{"compound": "a-Ga0.51In0.49O1.5", "method": "ML-r²SCAN+rVV10", "remark": "a learned potential made the glass", "volumetric mass density [g/cc]": 6.1}